Rough figures, taken from calculations and perturbed at random.

In the case of interstitial Sn (Sn_i) diffusion in MgO (magnesium oxide) (charge state +2), the migration barrier in all three dimensions from approximate DFT-r2SCAN is 1.64 eV.
Note that the approximate DFT-r2SCAN highest saddle-point energy for solute jumps for the Zn–vacancy pair moving on the B sublattice in zinc-blende boron arsenide (charge state -4) (remark: The guest and the vacancy have formal charges of one sign, so they may repel, and be kept together only by the definition; In r2SCAN a form with the empty site further from the guest, or the host further rearranged, lies up to 0.2 eV below the lowest compact form; The r2SCAN search in 216 sites also met a path whose top is at only about 3.1 eV) is about 1.08 eV.
For a system consisting of an Y-for-Zr substitution paired with a N-for-O substitution (Y_Zr–N_O) in monoclinic HfZrO4 (HZO) (Pc, No. 7, an ordered alloy), the approximate DFT-HSE06 metastable (1-/2-) thermodynamic transition level above the valence band edge is about 2.11 eV.
For N incorporated on the P sublattice at the In0.5Al0.5P-on-In0.5Ga0.5P(001) interface (0.78×10¹⁴ per cm²), the ΔE_seg (In0.5Al0.5P bulk → interface) expected from approximate DFT-r2SCAN is 0.1 eV.
Estimated solute segregation energy ΔE_seg referenced to a bulk-like site in Si for bismuth substituted for germanium or silicon at the interface of Si0.5Ge0.5 grown on Si(110) (1.19×10¹⁴ per cm²) (remark: the alloy is an ordered stand-in) (approximate DFT-r2SCAN): about 0.03 eV.
Modelling a Ge0.25Si0.75/Si heterostructure grown on Si0.5Ge0.5(001) with approximate HSE06 with spin–orbit coupling, one finds that the VBO (Si0.75Ge0.25 − Si) is about -0.2 eV.
What does approximate DFT-r2SCAN give for the grain boundary segregation energy per defect of the Ru (21-30) GB (configuration 2) with a vacancy at its compressed site? about -0.77 eV.
What does approximate r²SCAN+rVV10 with HSE06 band edges give for the CBO (BaSiO3 − GaP) of BaSiO3(001)/GaP(100)? about 1.18 eV.
Using approximate DFT-HSE06, we find that the pair binding energy (Fermi level at the valence band maximum, > 0 is attractive) for the O vacancy paired with a Zn-for-Sn substitution (V_O–Zn_Sn) in rutile tin dioxide (remark: the host may rearrange around Zn_Sn(+2)) is about 1.07 eV.
Using approximate DFT-HSE06, we find that the solute energy within In0.5Al0.5As referenced to that within In0.5Ga0.5As for Se incorporated on the As sublattice at the In0.5Al0.5As-on-In0.5Ga0.5As(001) interface (1.44×10¹⁴ per cm²) is 0.34 eV.
Note on interstitial Pt (Pt_i) diffusion in orthorhombic yttrium fluoride (charge state 0): upper-bound estimate of the three-dimensional migration energy barrier with approximate DFT-r2SCAN is about 1.0 eV.
We report the approximate DFT-r2SCAN segregation energy at the most favourable site for the Au host with In solute at T = 550 K as -0.51 eV.
In this work, the (7+/5+) thermodynamic transition level above the valence band edge for C on O's site next to Si on Al's site in alpha-Al2O3 (R-3c) (remark: the host may rearrange around C_O–Si_Al(+7); C_O–Si_Al(+7) may not be converged; C_O–Si_Al(+5) has rearranged away from the named sites; C_O–Si_Al(+5) may not be converged; the host may rearrange around C_O–Si_Al(+5)) at the approximate DFT-r2SCAN level is -0.5 eV.
Note that the approximate DFT-HSE06 pair binding energy (neutral pair from neutral constituents, > 0 is attractive) for an Y-for-Zr substitution paired with an Al-for-Zr substitution (Y_Zr–Al_Zr) in monoclinic zirconia (P21/c, No. 14) (remark: the host may rearrange around Al_Zr–Y_Zr(0)) is 1.60 eV.
With approximate DFT-HSE06, the pair binding energy (neutral pair from neutral constituents, > 0 is attractive) for the O vacancy paired with a P-for-Si substitution (V_O–P_Si) in tetragonal ZrSiO4 (zirconium silicate) (I41/amd, No. 141) is 1.90 eV.
